Calculated results with some random noise added

Task: estimate the approximate r2SCAN result for diffusion of the N_Se-V_Se complex in zinc selenide (singly positive).
Answer: 3D migration energy barrier Em 2.5 eV

Q: What does approximate HSE06 give for arsenic on the gallium site next to a sulfur dopant on an arsenic site in gallium arsenide?
A: The binding energy (neutral pair from neutral constituents, positive = bound) is 1 eV.

Q: What does approximate HSE06 give for an indium-site vacancy in indium phosphide (remark: v_In can rearrange into a lower defect)?
A: The Ec − ε(1−/2−) is 0.37 eV.

Task: estimate the approximate HSE06 result for a fluorine dopant on an oxygen site next to a germanium dopant on an indium site in bixbyite indium(III) oxide.
Answer: binding energy (neutral pair from neutral constituents, positive = bound) -0.64 eV

Task: estimate the approximate HSE06 result for an aluminum dopant on a hafnium site next to a nitrogen dopant on an oxygen site in o-hafnia (No. 29).
Answer: binding energy (Al_Hf′ + N_O•• ⇌ (Al_Hf–N_O)•, positive = bound) 1.84 eV

Task: estimate the approximate HSE06 result for fluorine in an interstitial position next to fluorine in an interstitial position in gallium nitride.
Answer: ε(1−/2−) − Ev 2.38 eV

Q: What does approximate HSE06 give for a germanium dopant on a silicon site next to a nitrogen dopant on an oxygen site in quartz (silica) (No. 154)?
A: The Ec − ε(1+/0) is 6.6 eV.

Task: estimate the approximate HSE06 result for a germanium dopant on an aluminum site next to a germanium dopant on an aluminum site in aluminum nitride.
Answer: ε(2+/0) − Ev 4.26 eV

Q: What does approximate HSE06 give for a strontium dopant on a lanthanum site next to a lanthanum-site vacancy in rhombohedral perovskite LAO (remark: Sr_La–v_La(+1) has rearranged away from the named sites; the host may rearrange around Sr_La–v_La(+1); a lower state of Sr_La–v_La(+1) may be missing)?
A: The binding energy (EF at the VBM, positive = bound) is 0.76 eV.

Q: What does approximate HSE06 give for a beryllium dopant on a silicon site next to a gallium dopant on a silicon site in 4H-silicon carbide (No. 186)?
A: The binding energy (Be_Si′′ + Ga_Si′ ⇌ (Be_Si–Ga_Si)′′′, positive = bound) is -1.08 eV.

Q: What does approximate HSE06 give for an aluminum dopant on a gallium site next to an iron dopant on a gallium site in β-gallium(III) oxide (No. 12)?
A: The binding energy (neutral pair from neutral constituents, positive = bound) is 0.03 eV.

Q: What does approximate HSE06 give for a germanium dopant on an aluminum site next to a nitrogen dopant on an oxygen site in alpha-aluminum oxide (No. 167)?
A: The ε(1+/0) − Ev is 1.42 eV.

Q: What does approximate HSE06 give for diffusion of the Sr_Ge-V_Ge complex in rutile germania (net charge -6) (remark: The guest and the vacancy have formal charges of one sign, so they may repel, and be kept together only by the definition)?
A: The migration barrier along [1 1 0] is 2.81 eV.

Task: estimate the approximate HSE06 result for an yttrium dopant on a zirconium site next to an yttrium dopant on a zirconium site in monoclinic HZO (No. 7) (an ordered alloy).
Answer: binding energy (Y_Zr× + Y_Zr× ⇌ (Y_Zr–Y_Zr)×, positive = bound) 0.83 eV

Q: What does approximate HSE06 give for B on Si's site next to interstitial F in zinc-blende SiGe (F-43m) (an ordered alloy) (remark: B_Si–F_i(0) can rearrange into a lower defect; B_Si–F_i can rearrange into a lower defect)?
A: The Ec − ε(0/2−) is 0.32 eV.

Task: estimate the approximate HSE06 result for a carbon dopant on an oxygen site in hexagonal lanthana.
Answer: ε(1−/2−) − Ev 3.63 eV

Q: What does approximate HSE06 give for a nitrogen dopant on an oxygen site next to an oxygen-site vacancy in baddeleyite (zirconium dioxide)?
A: The ε(4+/1+) − Ev is 1.81 eV.

Q: What does approximate HSE06 give for a magnesium dopant on a gallium site next to a sulfur dopant on a phosphorus site in gallium phosphide?
A: The binding energy (Mg_Ga′ + S_P• ⇌ (Mg_Ga–S_P)×, positive = bound) is 1.03 eV.

Q: What does approximate HSE06 give for a lanthanum dopant on a calcium site next to an yttrium dopant on a calcium site in cubic calcium fluoride (No. 225) (remark: the host may rearrange around La_Ca–Y_Ca(-1); the host may rearrange around La_Ca–Y_Ca(-2); at or just beyond a band edge in HSE06)?
A: The ε(1−/2−) − Ev is 9.67 eV.

Q: What does approximate HSE06 give for a chlorine dopant on an oxygen site next to a tin dopant on a zinc site in zinc oxide?
A: The binding energy (EF at the VBM, positive = bound) is -1.21 eV.

Task: estimate the approximate HSE06 result for magnesium on a lattice site next to the carbon self-interstitial in cubic carbon (No. 227) (remark: Mg_C–C_i(0) has rearranged away from the named sites).
Answer: binding energy (neutral pair from neutral constituents, positive = bound) 4.98 eV

Task: estimate the approximate HSE06 result for a vacancy of N next to interstitial H in Si2N2O (Cmc21) (remark: v_N–H_i can rearrange into a lower defect; v_N(+3) can rearrange into a lower defect; v_N can rearrange into a lower defect).
Answer: binding energy (EF at the VBM, positive = bound) -0.68 eV

Q: What does approximate HSE06 give for carbon on a lattice site next to lithium in an interstitial position in silicon?
A: The binding energy (C_Si× + Liᵢ• ⇌ (C_Si–Liᵢ)•, positive = bound) is -0.21 eV.

Task: estimate the approximate HSE06 result for a sodium dopant on a copper site next to hydrogen in an interstitial position in cubic copper(I) oxide (No. 224).
Answer: binding energy (Na_Cu× + Hᵢ× ⇌ (Na_Cu–Hᵢ)×, positive = bound) 0.3 eV